Estimated by a model fitted to DFT

| Compound | Symmetry | System | Theory | Remark | Result |
|---|---|---|---|---|---|
| InGaAs2 | P-4m2 | Si migration by the interstitial mechanism, ordered zinc-blende, charge 0 | ML-estimated r²SCAN | - | migration barrier 0.54 eV |
| 4H-SiC | P63mc | As on C's site next to Be on C's site | surrogate HSE06 | - | binding energy (positive if they attract) (As_C(+1) + Be_C(-1) → As_C–Be_C(0)) 0.76 eV |
| α-quartz SiO2 | P3221 | interstitial Li next to interstitial N | ML-estimated HSE06 | - | binding energy (positive if they attract) (Li_i(-1) + N_i(-1) → Li_i–N_i(-2)) 0.13 eV |
| HfO<sub>2</sub> | Pca2<sub>1</sub>, #29 | Br-Ca pair (Br<sub>O</sub>–Ca<sub>Hf</sub>) | ML-predicted HSE06 | - | binding energy (positive if they attract) (Br_O(+1) + Ca_Hf(-2) → Br_O–Ca_Hf(-1)) 0.8 eV |
| ZrO<sub>2</sub> | P4<sub>2</sub>/nmc, #137 | interstitial Al diffusion, tetragonal, q=+3 | ML-r²SCAN | - | migration barrier 2.19 eV |
| sapphire (Al<sub>2</sub>O<sub>3</sub>) | - | Sc-vacancy pair (Sc<sub>Al</sub>–V<sub>O</sub>) | ML-predicted HSE06 | shallow levels aren't counted | transition level above valence band (-3/-4) 8.1 eV |
| wurtzite AlN | P6<sub>3</sub>mc, #186 | Li-Mn pair (Li<sub>Al</sub>–Mn<sub>Al</sub>) | ML-estimated HSE06 | shallow levels aren't counted | transition level above valence band (0/-1) 1.74 eV |
| zinc blende InP | F-43m, #216 | As-O pair (As<sub>In</sub>–O<sub>P</sub>) | surrogate HSE06 | - | binding energy (positive if they attract) (Fermi level at mid-gap) 1 eV |
| cubic BAs | F-43m | complex of arsenic-site nitrogen and boron-site copper | ML-estimated HSE06 | shallow levels aren't counted | transition level above valence band (0/-1) 0.4 eV |
| ZnSe | F-43m, #216 | Zn-vacancy-assisted migration of Zn-site Si, zinc-blende, q=-2 | ML-r²SCAN | - | migration barrier 1.77 eV |
| anatase (TiO<sub>2</sub>) | - | W-Zn pair (W<sub>Ti</sub>–Zn<sub>Ti</sub>) | ML-estimated HSE06 | - | binding energy (positive if they attract) (W_Ti(+2) + Zn_Ti(+1) → W_Ti–Zn_Ti(+3)) 0.07 eV |
| TiC | Fm-3m, #225 | C-vacancy-assisted migration of C-site Cr, rock-salt | estimated r²SCAN | - | migration barrier 4.79 eV |
| BN | F-43m, #216 | interstitial Be diffusion, zinc-blende, q=0 | ML-r²SCAN | - | migration barrier 1.39 eV |
| La<sub>2</sub>O<sub>3</sub> | P-3m1, #164 | interstitial Y diffusion, hexagonal, q=+1 | ML-r²SCAN | - | migration barrier 1.22 eV |
| molybdenite (MoS<sub>2</sub>) | P6<sub>3</sub>/mmc, #194 | Mg-vacancy pair (Mg<sub>Mo</sub>–V<sub>S</sub>) | ML-HSE06 | - | binding energy (positive if they attract) (Mg_Mo(-1) + v_S(0) → Mg_Mo–v_S(-1)) 1.24 eV |
| zinc blende GaSb | F-43m, #216 | Cu-Sn pair (Cu<sub>Ga</sub>–Sn<sub>Ga</sub>) | ML-predicted HSE06 | - | binding energy (positive if they attract) (Fermi level at the valence band's top) 0.19 eV |
| InGaZnO<sub>4</sub> | P2/m, #10 | As-Sc pair (As<sub>In</sub>–Sc<sub>In</sub>), ordered alloy | ML-HSE06 | - | binding energy (positive if they attract) (As_In(+2) + Sc_In(0) → As_In–Sc_In(+2)) 0.15 eV |
| HfZrO<sub>4</sub> | Pc, #7 | Mg-Ta pair (Mg<sub>Hf</sub>–Ta<sub>Zr</sub>), ordered alloy | estimated HSE06 | shallow levels aren't counted | transition level above valence band (+2/+1) 0.66 eV |
| YF<sub>3</sub> | Pnma, #62 | F-vacancy-assisted migration of F-site S, orthorhombic, q=0 | ML-estimated r²SCAN | - | migration barrier 1.16 eV |
| hexagonal GaN | - | Mo-Ni pair (Mo<sub>Ga</sub>–Ni<sub>i</sub>) | ML-HSE06 | - | binding energy (positive if they attract) (Mo_Ga(+2) + Ni_i(+1) → Mo_Ga–Ni_i(+3)) -0.66 eV |
| zinc blende GaAs | - | Zn-Ni pair (Zn<sub>Ga</sub>–Ni<sub>i</sub>) | ML-HSE06 | - | binding energy (positive if they attract) (Zn_Ga(-1) + Ni_i(0) → Zn_Ga–Ni_i(-1)) 0.17 eV |
| cassiterite (SnO<sub>2</sub>) | - | P-P pair (P<sub>O</sub>–P<sub>Sn</sub>) | ML-estimated HSE06 | shallow levels aren't counted | transition level above valence band (+1/0) 1.91 eV |
| ZrSiO<sub>4</sub> | I4<sub>1</sub>/amd, #141 | interstitial As diffusion, zircon-type, q=+1 | ML-estimated r²SCAN | - | migration barrier 0.69 eV |
| zinc blende GaP | - | Hf-K pair (Hf<sub>Ga</sub>–K<sub>Ga</sub>) | ML-predicted HSE06 | - | binding energy (positive if they attract) (Hf_Ga(+1) + K_Ga(-2) → Hf_Ga–K_Ga(-1)) 0.71 eV |